# Predictions of a model fitted to DFT for real and hypothetical materials (not calculations)

We ran ML-RPBE on the (1 1 0) surface of CoMn2Ru (#216) and found that its H adsorption energy (RPBE) is -0.57 eV.
When Sb on Sn's site in Zn2SnSiAs4 (I-4) (in the growth that favours it most) is calculated with ML-r2SCAN with HSE06 band edges (remark: further charges may be stable), the defect formation energy E^f for a mid-gap Fermi level is 0.74 eV.
We ran ML-DFT (r2SCAN) on neutral Va_Ag in AgGaS2 (#122) (silver-rich environment) and found that its formation energy E_f is 1.03 eV.
We ran ML-DFT (r2SCAN) on the (2 1 1) surface of Au4Mg2Sb (#139) and found that its surface energy σ is 0.67 J m-2.
We ran ML-BEEF-vdW, on RPBE's structures on the (1 3 0) surface of AlGaScZn (#47) and found that its BEEF-vdW hydrogen adsorption energy E_ads is -0.30 eV.
When the Pt (111)/TiO2 (001) (anatase type) interface is calculated with ML-r2SCAN+rVV10 with HSE06 band edges, the n-type barrier height is 0.76 eV.
When HgMgTe2 (Pna21) is calculated with ML-r2SCAN+rVV10, the κL (avg., isotopically pure, 300 K, r2SCAN-BTE) is 0.66 W m-1 K-1.
When Li_Ga in GaN (#186) is calculated with ML-r2SCAN with HSE06 band edges (remark: further charges may be stable), the acceptor ionization energy (0/−) is 0.63 eV.
When the (0001) surface of GaGe2Sr (#164) is calculated with ML-DFT (r2SCAN), the work function is 4.44 eV.
When Au2NiPd3 (#11) is calculated with ML-DFT (r2SCAN), the formation energy per atom is -0.03 eV atom⁻¹.
We ran ML-r2SCAN+rVV10 on Be4P2BrCl (I-42m) and found that its estimated energy band gap is 2.40 eV.
When Ag3Cl10Rb4 (#139) is calculated with ML-r2SCAN+rVV10, the unscreened plasma frequency is 2.51 eV.
When non-crystalline Ta-Nb-Al-O (cation ratio Ta:Nb:Al = 90:5:5) is calculated with ML-r2SCAN+rVV10 (remark: a learned potential made the glass), the density is 7.14 g/cm³.
We ran ML-r2SCAN+U and HSE06 on GeMnO6Ti (#102) and found that its ε∞ is 5.91.
We ran ML-DFT (r2SCAN) on Co4IrPt4 (#139) and found that its estimated energy band gap is 0.00 eV.
When AlSb (110) covered by NiAs2 is calculated with ML-DFT (r2SCAN), the interfacial energy σ is 0.77 J m-2.
When the (10-14) surface of HfO4Sc4 (#166) is calculated with ML-DFT (r2SCAN), the work function is 2.83 eV.
When GeLaSe2 (#166) is calculated with ML-r2SCANh, the estimated energy band gap is 0.56 eV.
When the (F_Tl + Tl_F) defect complex in F6Na3Tl (#159) (charge: 0) is calculated with ML-r2SCAN+rVV10, the energy cost of swapping two nearby atoms is 4.98 eV.
When the (0 0 1) surface of AuO4Pb2 (#139) is calculated with ML-DFT (r2SCAN), the surface energy σ is 0.34 J m-2.
We ran ML-r2SCAN+rVV10 with HSE06 band edges on a bct In (101) contact to hexagonal BN (0001) (remark: this method failed a lab check) and found that its n-type barrier height is 2.43 eV.
We ran ML-r2SCAN+rVV10 on CaPt4Te12 (#204) and found that its shear elastic modulus is 21.8 GPa.
We ran ML-DFT (r2SCAN) on Mg4O5Zn (#63) and found that its εs is 12.2.
When Pm-3n Cr3Si(100) on P63mc BeO(0001)A is calculated with ML-r2SCAN+rVV10 (remark: this method failed a lab check), the work of interfacial separation is 2.23 J m-2.
When BiO5PPb (#2) is calculated with ML-DFT (r2SCAN), the εs is 21.2.
We ran ML-DFT (r2SCAN) on O19Rb16Se19Ta12 (#87) and found that its κL (avg., isotopically pure, 300 K, r2SCAN-BTE) is 0.56 W m-1 K-1.
When the cubic Li2Te (110)/chalcopyrite CuAlTe2 (001) heterointerface is calculated with ML-r2SCAN+rVV10 with HSE06 band edges, the valence band offset Ev(film) − Ev(substrate) is -0.07 eV.
We ran ML-r2SCAN+rVV10 on bilayer Ni2AsTe2 (remark: this method failed a lab check) and found that its interlayer separation energy is 0.379 J m-2.
When a-Ni-Si-Cu (15 at.% Si and 5 at.% Cu, balance Ni) is calculated with ML-DFT (r2SCAN) (remark: a learned potential made the glass), the energy of formation is -0.12 eV atom⁻¹.
When Er2Zr2O7 on top of Si is calculated with ML-r2SCAN with hybrid band edges (remark: a learned potential made the glass; this method failed a lab check; 4f levels left out), the conduction band offset (barrier for electrons) is 1.48 eV.
When In0.9375Al0.0625P/In0.5625Ga0.4375As0.8125Sb0.1875 on InAs(001) is calculated with ML-HSE06+SOC (remark: this method failed a lab check), the conduction band offset Ec(second layer) − Ec(first layer) is -0.42 eV.
We ran ML-r2SCAN+rVV10 on rhombohedral CuGaO2 (01-12) grown on hexagonal Li3P (0001) (remark: this method failed a lab check) and found that its work of interfacial separation is 0.90 J m-2.